Surrogate-model predictions for known or invented materials

ordered SiGa$_{0.25}$Al$_{0.75}$ (Pbcm) by ML-r2SCAN -> second-order elastic constant C$_{11}$ 163 GPa
RuRh$_{6}$Pt (P4/mmm) by ML-r2SCAN -> second-order elastic constant C$_{11}$ 475 GPa
Mg15Al2N2 (P3m1) by ML-r2SCAN -> second-order elastic constant C$_{11}$ 98 GPa
CaNb$_{6}$Rh$_{2}$ (C2/m) by ML-r2SCAN -> second-order elastic constant C$_{11}$ 216 GPa
Al$_{9}$Ga$_{7}$Co$_{14}$IrPd$_{16}$ (Cm) by ML-r2SCAN -> second-order elastic constant C$_{11}$ 265 GPa
MnAlSi2 (C2/m) by ML-r2SCAN -> second-order elastic constant C$_{11}$ 308 GPa
Ho3Rh3Ga8 (Immm) by ML-r2SCAN -> second-order elastic constant C$_{11}$ 180 GPa
La$_{2}$InRu$_{5}$ (Amm2) by ML-r2SCAN -> second-order elastic constant C$_{11}$ 174 GPa
Hf$_{2}$MnPd (P4/mmm) by ML-r2SCAN -> second-order elastic constant C$_{11}$ 282 GPa
Y3Cu3P4 (R-3m) by ML-r2SCAN -> second-order elastic constant C$_{11}$ 204 GPa
Ti$_{3}$CoIr$_{2}$Ga$_{3}$ (P$\bar{6}$2m) by ML-r2SCAN -> second-order elastic constant C$_{11}$ 336 GPa
HoSb (Pm$\bar{3}$m) by ML-r2SCAN -> second-order elastic constant C$_{11}$ 116 GPa